Machine-learning estimates for real and hypothetical materials.

ML-HSE06 with spin–orbit coupling run on Si/In0.0625Al0.1875Ga0.75As0.75P0.25 grown on Si0.1875Ge0.8125(001) (remark: this method failed a lab check) finished: conduction-band offset (second layer minus the first layer) = 0.81 eV
ML-HSE06 with spin–orbit coupling run on In0.375Ga0.625As/In0.875Ga0.125As grown on In0.6875Ga0.3125P(001) (remark: this method failed a lab check) finished: conduction-band offset (second layer minus the first layer) = -0.22 eV
ML-HSE06 with spin–orbit coupling run on In0.125Ga0.875As0.125Sb0.875/Zn0.75Mg0.25Se0.1875Te0.8125 grown on GaSb(001) (remark: this method failed a lab check) finished: conduction-band offset (second layer minus the first layer) = 0.65 eV
ML-HSE06 with spin–orbit coupling run on In0.1875Ga0.8125As0.75P0.25/In0.25Al0.75P grown on InP0.1875Sb0.8125(001) (remark: this method failed a lab check) finished: conduction-band offset (second layer minus the first layer) = 0.47 eV